Estimates, from a fitted model

For each compound: ML-estimated enthalpy of formation [eV/atom]; ML-estimated Debye temperature [kelvin]
Fdd2 Sr3Ti4 = 0.07, 215
CeC = -0.47, 286
TiAl$_{2}$Se$_{4}$F$_{2}$ = -1.85, 242
AlSiS3 = -1.04, 325
YbSn2 = -0.61, 205
Ru$_{4}$C$_{3}$ = 0.10, 509
BaRb$_{6}$Te$_{9}$S$_{2}$ = -0.94, 142
Tl$_{2}$Si$_{2}$Hg$_{3}$S$_{8}$ = -0.52, 166
lutetium oxyfluoride (LuOF) = -4.18, 380
Zn$_{0.41}$Co$_{0.59}$O = -1.47, 468
Nb$_{0.91}$Ti$_{0.09}$ = -0.03, 262
CoGdO$_{3}$ = -2.59, 463
Cs4Al3GaH16 = -0.31, 196
Ni2SO5 = -1.45, 507
YSBr = -2.33, 209
K$_{2}$O$_{5}$ = -0.82, 249
EuCs$_{4}$I$_{6}$ = -1.79, 103
Si$_{7}$Co$_{3}$ = -0.32, 586
Eu$_{2}$BaS$_{2}$H$_{4}$Cl$_{6}$ = -1.79, 211
NbP0.76As0.19 = -0.99, 522
Li3Nb2Co3O11 = -2.20, 543
NiNdGe$_{2}$ = -0.77, 338
TbAs3 = -0.80, 266
Ca2NBr = -1.65, 370
OsTb = -0.23, 226
CoRh$_{4}$ = 0.02, 455
K$_{2}$Se$_{3}$O$_{10}$ = -1.11, 256
Zr0.4Ti0.6N0.56 = -1.51, 546
ScV2Sn4 = -0.32, 297
Ag$_{5}$Yb = -0.17, 208
Hg2Rh6Se11 = -0.44, 230
LiBrO$_{2}$ = -0.84, 242